A fitted model's guesses

formula & functional & remark & electron injection barrier [eV] \\
\hline
C2/m Ni3Sn4(100) on I-43d Bi4Si3O12(100) & ML-r2SCAN+rVV10 with HSE06 band edges & this method failed a lab check & 2.20 \\
Im-3m W(110) on Fm-3m ZrO2(110) & ML-r2SCAN+rVV10 with HSE06 band edges & this method failed a lab check & 1.02 \\
face-centered cubic Au (100) contact to orthorhombic Ag$_{2}$SO$_{4}$ (111) & ML-r2SCAN+rVV10 with HSE06 band edges & this method failed a lab check & 1.85 \\
tetragonal Ir$_{3}$Si (001) contact to rhombohedral GeSb$_{2}$Te$_{4}$ (0001) & ML-r2SCAN+rVV10 with HSE06 band edges & this method failed a lab check & 0.05 \\
Cmcm TiSi2(010) on P42/nmc ZrO2(100), fit 2 & ML-r2SCAN+rVV10 with HSE06 band edges & this method failed a lab check & 1.20 \\
pyrite-type PdSb$_{2}$ (100) contact to rhombohedral B$_{6}$P (10$\bar{1}$1) & ML-r2SCAN+rVV10 with HSE06 band edges & this method failed a lab check & 1.67 \\
hexagonal AuSn (10$\bar{1}$0) contact to rhombohedral RbDyO$_{2}$ (10$\bar{1}$4) & ML-r2SCAN+rVV10 with HSE06 band edges & this method failed a lab check; 4f levels left out & 2.37 \\
orthorhombic FeAl$_{6}$ (001) contact to orthorhombic YF$_{3}$ (010) & ML-r2SCAN+rVV10 with HSE06 band edges & this method failed a lab check & 2.84 \\
hexagonal NbSe$_{2}$ (0001) contact to orthorhombic GdAlO$_{3}$ (110) & ML-r2SCAN+rVV10 with HSE06 band edges & this method failed a lab check; 4f levels left out & 4.87 \\
tetragonal TiAl$_{3}$ (112) contact to hexagonal AlN (0001)A & ML-r2SCAN+rVV10 with HSE06 band edges & this method failed a lab check & 2.61 \\
Cmcm ScGe2(010) on I41/a SrWO4(001) & ML-r2SCAN+rVV10 with HSE06 band edges & this method failed a lab check & 0.76 \\
R32 Ni3Se2(01-12) on I222 Ag2BaSnS4(001) & ML-r2SCAN+rVV10 with HSE06 band edges & this method failed a lab check & 0.87 \\